Machine-learning estimates, not calculations

With ML-predicted r²SCAN+rVV10, we obtain for LuIr2 (111) [Fd-3m] grown on CoSn2 (110) [I4/mcm] an ideal work of separation (W_sep) of 3.3 J/m².
Calculations on Mo(110) on Si3N4(10−10) (α-silicon nitride structure) with ML-predicted r²SCAN+rVV10 (remark: this method failed its lab check) yield a separation work of 3.3 J/m².
Calculations on Pm-3m SmRh(111) on Fm-3m Rb2PbCl6(111) with ML-predicted r²SCAN+rVV10 (remark: this method failed a lab check: work of separation) yield an ideal work of separation (W_sep) of 2.5 J/m².
With ML-predicted r²SCAN+rVV10, we obtain for TiB2 (10-11) [P6/mmm] grown on IrSi (010) [Pnma] an ideal work of separation (W_sep) of 3.7 J/m².
With ML-predicted r²SCAN+rVV10, we obtain for P63/mmc Ti2GaN(0001) on Cmcm BaPd(010) an ideal work of separation (W_sep) of 1.4 J/m².
Calculations on Tm (10-11) [P63/mmc] grown on LaZn (110) [Pm-3m] with ML-predicted r²SCAN+rVV10 yield an ideal work of separation (W_sep) of 2 J/m².
Calculations on TaN (100) [Fm-3m] grown on Li (110) [Im-3m] with ML-predicted r²SCAN+rVV10 yield an ideal work of separation (W_sep) of 1.6 J/m².
Calculations on Hf (10-11) [P63/mmc] grown on Zr2InN (0001) [P63/mmc] with ML-predicted r²SCAN+rVV10 yield an ideal work of separation (W_sep) of 3.7 J/m².